Machine-learning estimates for possibly hypothetical materials (not simulated directly)

We ran ML-r2SCAN+rVV10 on AgTe2 (P-3m1) and found that its bulk modulus is 58 GPa.

We ran ML-r2SCAN+U on Zn2B3RhO8 (P4332) and found that its bulk modulus is 201 GPa.

We ran ML-DFT (PBEsol) on Ti8C2O3 (P3m1) and found that its bulk modulus is 197 GPa.

When Ni3MnSi5 (Fdd2) is calculated with ML-DFT (r2SCAN), the bulk modulus is 174 GPa.

We ran ML-DFT (r2SCAN) on In2HfN3 (C2/m) and found that its bulk modulus is 171 GPa.

When Cd3P2O (Cm) is calculated with ML-DFT (r2SCAN), the bulk modulus is 67 GPa.

When Fe2Cu3Au (R3m) is calculated with ML-DFT (r2SCAN), the bulk modulus is 159 GPa.

We ran ML-DFT (r2SCAN) on Zr3AgAuCN (R-3m) and found that its bulk modulus is 158 GPa.

When Ca3Pd2In3 (P-62m) is calculated with ML-DFT (r2SCAN), the bulk modulus is 52 GPa.

We ran ML-DFT (r2SCAN) on Sc2PdPt (Fm-3m) and found that its bulk modulus is 138 GPa.

When Mg2(SO4)S (Pna21) is calculated with ML-r2SCAN+rVV10, the bulk modulus is 62 GPa.

We ran ML-DFT (r2SCAN) on Cu2RhO2F (C2/m) and found that its bulk modulus is 85 GPa.

We ran ML-r2SCAN+rVV10 on CePa2Tl3Br18 (P21) and found that its bulk modulus is 12.8 GPa.

When CsH22C15 (Pnma) is calculated with ML-DFT (r2SCAN), the bulk modulus is 11.6 GPa.

We ran ML-DFT (r2SCAN) on AuGaCr4S8 (F-43m) and found that its bulk modulus is 95 GPa.

When IrZnSn (P4/nmm) is calculated with ML-DFT (r2SCAN), the bulk modulus is 140 GPa.

We ran ML-r2SCAN+rVV10 on C8H18Cd2Cl4N2O6 (P21/c) and found that its bulk modulus is 22.9 GPa.

When ZnCoAl4O8 (F-43m) is calculated with ML-r2SCAN+U, the bulk modulus is 212 GPa.

When vanadium(V) oxide arsenate (P212121) is calculated with ML-r2SCAN+rVV10, the bulk modulus is 37.5 GPa.

We ran ML-DFT (r2SCAN) on Li5Ca2AlSn7Pt12 (R-3m) and found that its bulk modulus is 113 GPa.

When Lu4SiSe2S (P-43m) is calculated with ML-DFT (r2SCAN), the bulk modulus is 83 GPa.

We ran ML-r2SCAN+rVV10 on MoIn31N32 (P-43m) and found that its bulk modulus is 144 GPa.

When silver gallate (I-4m2) is calculated with ML-DFT (r2SCAN), the bulk modulus is 120 GPa.

When Sr2Ca3Mg (Cm) is calculated with ML-DFT (PBEsol), the bulk modulus is 16.7 GPa.

When Ni5SbTe2 (I4/mmm) is calculated with ML-DFT (PBEsol), the bulk modulus is 46.6 GPa.

When Yb3PN (Pnma) is calculated with ML-DFT (r2SCAN), the bulk modulus is 75 GPa.

We ran ML-DFT (r2SCAN) on LiMo3S4 (P-1) and found that its bulk modulus is 72 GPa.

We ran ML-r2SCAN+rVV10 on orthorhombic lanthanum rhodium oxide and found that its bulk modulus is 197 GPa.

We ran ML-DFT (PBEsol) on BiPt7 (Fm-3m) and found that its bulk modulus is 237 GPa.

When Ni3AgN (Pm-3m) is calculated with ML-DFT (r2SCAN), the bulk modulus is 206 GPa.

When Nb4Al3Zn21 (P63/mmc) is calculated with ML-DFT (r2SCAN), the bulk modulus is 120 GPa.

We ran ML-DFT (r2SCAN) on TmLu2Co9 (R-3m) and found that its bulk modulus is 139 GPa.